Surrogate-model predictions

estimated HSE gives Fe on Si's site next to Ga on O's site in alpha-quartz SiO2 (space group P3221) a binding energy of the complex (energy cost of separating the pair) for neutral defects of 4 eV.

ML-HSE predicts that Ca substituting for Si neighboring P substituting for Si (CaSi–PSi) in Si2N2O (space group Cmc21) has a binding energy of the complex (energy cost of separating the pair) for (Ca_Si–P_Si)^{2+} formed from Ca_Si^{+} + P_Si^{+} of 0.31 eV.